Estimates from a network trained on simulations for known or invented materials

Mg₂MoHg₉ (space group #123) | ML-r2SCAN meta-GGA | plasma frequency along the direction where it is highest: 4.58 eV